These calculated values have been blurred a little, so none is exact

Calculations on a vacancy of Si next to interstitial F in zinc-blende SiGe [F-43m] (an ordered alloy) with approximate HSE06 (remark: v_Si–F_i(+1) can rearrange into a lower defect; F_i(+1) can rearrange into a lower defect; F_i can rearrange into a lower defect) yield a charge-conserving binding energy for v_Si(0) + F_i(+1) → v_Si–F_i(+1) of 1.88 eV.